Surrogate-model predictions

Q: What does surrogate r2SCAN+rVV10 give for I41/amd Sn(100) on Cmcm CrB(010)?
A: The work of separation W_sep is 3.2 J/m².

Task: estimate the surrogate r2SCAN+rVV10 result for cubic ZnGa2O4 (100) with a full-Heusler Co2FeAl (110) overlayer (remark: this method failed a lab check: work of separation).
Answer: work of separation W_sep 2.4 J/m²

Task: estimate the surrogate r2SCAN+rVV10 result for Cu3Au-type HfIr3 (100) with a face-centered cubic Pt (111) overlayer.
Answer: work of separation W_sep 5.6 J/m²

Q: What does surrogate r2SCAN+rVV10 give for tetragonal Ba2HfS4 (001) with a cubic HfN (100) overlayer (remark: this method failed a lab check: work of separation)?
A: The work of separation W_sep is 1 J/m².

Q: What does surrogate r2SCAN+rVV10 give for body-centered cubic Ta (110) with a tetragonal Co2B (101) overlayer?
A: The work of separation W_sep is 5.1 J/m².

Task: estimate the surrogate r2SCAN+rVV10 result for rhombohedral RbNdO2 (0001) with a NaCl-type HgPo (100) overlayer (remark: this method failed a lab check: work of separation).
Answer: work of separation W_sep 0.6 J/m²

Task: estimate the surrogate r2SCAN+rVV10 result for Pm-3m HoTl(111) on P63/mmc Ta2AlC(0001).
Answer: work of separation W_sep 3.2 J/m²

Task: estimate the surrogate r2SCAN+rVV10 result for the Au (001)/V2O5 (001) interface (remark: this method failed a lab check: a work of adhesion's change between two substrates).
Answer: work of separation W_sep 0.6 J/m²

Q: What does surrogate r2SCAN+rVV10 give for cubic Fe4N (100) with an orthorhombic LaRh (001) overlayer?
A: The work of separation W_sep is 3 J/m².

Task: estimate the surrogate r2SCAN+rVV10 result for I4/mmm WSi2(110) on R-3m KLaTe2(0001) (remark: this method failed a lab check: work of separation).
Answer: work of separation W_sep 0.4 J/m²

Q: What does surrogate r2SCAN+rVV10 give for Fm-3m VH2(110) on R-3m RbSmS2(0001) (remark: this method failed a lab check: work of separation)?
A: The work of separation W_sep is 0.3 J/m².

Task: estimate the surrogate r2SCAN+rVV10 result for cubic Bi4Si3O12 (110) with a body-centered cubic K (110) overlayer (remark: this method failed a lab check: work of separation).
Answer: work of separation W_sep 1.3 J/m²